| Formula | Space group | Functional | Pugh's ratio B/G |
|---|---|---|---|
| Ru<sub>3</sub>Ir<sub>4</sub>Cu<sub>4</sub>Al<sub>4</sub> | R-3m | ML-DFT (r2SCAN) | 2.5 |